RbCu2BrCl2 in P21/m was studied in ML-r2SCAN+SOC, where its r²SCAN energy gap with spin-orbit interaction equals 2.09 eV.
P20H28V2O10 in P-1 was studied in ML-r2SCAN+SOC, where its r²SCAN energy gap with spin-orbit interaction equals 1.73 eV.
C2F4N4S in P21/c was studied in ML-r2SCAN+SOC, where its r²SCAN energy gap with spin-orbit interaction equals 4.25 eV.
Within ML-r2SCAN+SOC, Li3Nb4AgO12 in R32 is found to have a r²SCAN energy gap with spin-orbit interaction of 2.39 eV.
BaSrSnSe4 in P21/m was studied in ML-r2SCAN+SOC, where its r²SCAN energy gap with spin-orbit interaction equals 1.82 eV.
Within ML-r2SCAN+SOC, Ni6PdO8 in Fm-3m is found to have a r²SCAN energy gap with spin-orbit interaction of 1.58 eV.
Within ML-r2SCAN+SOC, RbScW2O8 in P-3m1 is found to have a r²SCAN energy gap with spin-orbit interaction of 4.76 eV.
FrCs5F6 in C2/m was studied in ML-r2SCAN+SOC, where its r²SCAN energy gap with spin-orbit interaction equals 5.86 eV.
NaBaNb2O6F in I-4m2 was studied in ML-r2SCAN+SOC, where its r²SCAN energy gap with spin-orbit interaction equals 2.30 eV.
Zr2RuPdNa2 in I-42d was studied in ML-r2SCAN+SOC, where its r²SCAN energy gap with spin-orbit interaction equals 0.37 eV.
CH3EuO7S in P41 was studied in ML-r2SCAN+SOC, where its r²SCAN energy gap with spin-orbit interaction equals 0.65 eV.
Within ML-r2SCAN+SOC, InSnF7 in P21 is found to have a r²SCAN energy gap with spin-orbit interaction of 4.22 eV.
Ca3Y2N4 in C2/m was studied in ML-r2SCAN+SOC, where its r²SCAN energy gap with spin-orbit interaction equals 0.55 eV.
Within ML-r2SCAN+SOC, C30H18F4 in P-1 is found to have a r²SCAN energy gap with spin-orbit interaction of 2.10 eV.
Si4H14Cl4Ge2Pd in P21/c was studied in ML-r2SCAN+SOC, where its r²SCAN energy gap with spin-orbit interaction equals 2.39 eV.
Within ML-r2SCAN+SOC, Rb6AlGe11Sb7 in P2 is found to have a r²SCAN energy gap with spin-orbit interaction of 1.11 eV.